Surrogate-model predictions

Compound; Space group; Case; Theory; Remark; Result
zinc-blende SiC; -; N_i–Lu_C center; ML-HSE06; -; E_bind for neutral pair from neutral constituents (positive if bound) 1.74 eV
β-Ga2O3; C2/m; Se on O's site next to interstitial Cr; ML-estimated HSE06; -; E_bind for Fermi energy at mid-gap (positive if bound) 0.11 eV
ZnO; P63mc; Pd migration by the interstitial mechanism, wurtzite, charge +3; ML-HSE06; -; migration barrier 1.01 eV
monoclinic HfO2; -; Li_Hf–F_O center; estimated HSE06; shallow levels aren't counted; (0/+1) donor level below the conduction band 4.87 eV
α-Al2O3; R-3c; vanadium in an interstitial position neighboring S on the O site; ML-estimated HSE06; -; E_bind for Fermi energy at the valence band edge (positive if bound) -2.45 eV
zinc-blende GaAs; F-43m; P_Ga–Be_Ga center; surrogate HSE06; shallow levels aren't counted; (0/+1) donor level above the valence band 1.07 eV
β-Si3N4; -; O_N–La_Si center; ML-estimated HSE06; shallow levels aren't counted; (0/+1) donor level above the valence band 0.48 eV
zinc-blende GaP; -; Pd interstitial migration, q=0; ML-estimated r2SCAN; -; migration barrier 0.44 eV